Estimates, from a fitted model

Columns: ML-estimated ΔH_f [eV/atom]; ML-estimated volume per atom [Å³]
CuSi3: -0.01, 17.2
BaSc2P2O9: -3.3, 12.9
Al3O8Sr2Tm: -3.5, 14.2
NiCe2PdO5: -2.6, 12.8
Zr0.64Sc0.36O1.9009: -3.8, 11.7
LiO8Ru4: -1.2, 10.5
Hf4Ni6Ga23: -0.44, 15.7
CrBa5O8: -2.8, 18.3
K0.9Rb0.1Ru4O8: -1.2, 11.8
Ga2H8Mg: 0.00, 13.7
NbSn: -0.25, 21
NaHgO2: -0.9, 14.8
EuNi2 (P63/mmc): -0.28, 16.1
F5Sb: -2.3, 15.1
IScSe: -1.7, 30
Nd3O6Tm: -3.8, 16.0